ML-HSE06 predicts that a nitrogen monovacancy in magnesium cyanamide [I$\bar{4}$m2] (remark: further charges may be stable) has an ε(1+/0) − E$_{v}$ of 3.9 eV.
ML-r²SCAN with hybrid band edges predicts that B$_{0.8}$Ga$_{0.2}$O$_{1.5}$ deposited on silicon (remark: a learned potential made the glass; this method failed a lab check) has a conduction band offset E$_{c}$(insulator) − E$_{c}$(semiconductor) of 2.4 eV.
ML-r²SCAN+U predicts that cobalt pyroarsenate [C2/m] has an average electron effective mass of 0.4 mₑ.
ML-r2SCAN predicts that Mn10AlV8Ge [P4/m] has a shear modulus of elasticity of 78 GPa.
ML-HSE06+SOC predicts that the interface of AlSb$_{0.9375}$As$_{0.0625}$ with In$_{0.75}$Al$_{0.125}$Ga$_{0.125}$As$_{0.8125}$Sb$_{0.1875}$, strained to InAs (001) (remark: this method failed a lab check) has a valence band offset E$_{v}$(first layer) − E$_{v}$(second layer) of 0.1 eV.
an ML model of the study of a defect (r²SCAN, against HSE06's band edges) gives a boron interstitial defect in HgMg$_{3}$S$_{4}$ [P$\bar{4}$3m] (remark: further charges may be stable) a defect formation enthalpy at mid-gap E$_{F}$ under the growth conditions most favourable to the defect of 2.7 eV.
ML-r2SCAN gives the (105) facet of Hf$_{2}$LiN$_{3}$ [Immm] a surface formation energy of 1.5 J/m².
ML-r2SCAN gives TbNbO4 [I41/amd] a m$_{h}$* of 3.0 mₑ.
ML-r2SCAN predicts that CuMg31O32 [Pm-3m] (at 300 K) has an isotopically pure lattice thermal conductivity of 29 W/(m K).
ML-r²SCAN with HSE06 band edges gives the antimony self-interstitial in GaO$_{6}$SbTi [Fdd2] (remark: further charges may be stable) an ε(1+/0) − E$_{v}$ of 3.5 eV.
ML-r²SCAN+rVV10 with HSE06 band edges gives AlB2-type yttrium disilicide (10$\bar{1}$0)/monoclinic Ba$_{3}$P$_{14}$(011) (remark: this method failed a lab check) a Schottky barrier Φ$_{n}$ of 0.9 eV.
ML-RPBE predicts that the (10-1) surface of NiTaSb [P21/c] has a DFT-RPBE adsorption energy E$_{ads}$ of H of -0.4 eV.
ML-HSE06 predicts that Br$_{6}$Li$_{3}$Tl [R3] has a predicted bandgap energy of 2.5 eV.
ML-r2SCAN gives Ag$_{6}$O$_{9}$W$_{2}$ [I4/m] a shear modulus of elasticity of 11 GPa.
ML-r2SCAN gives the (010) surface of NbRh5Pt6 [Pmmn] a surface formation energy of 2.2 J/m².
ML-HSE06 gives As$_{2}$O [C2/m] a predicted bandgap energy of 0.2 eV.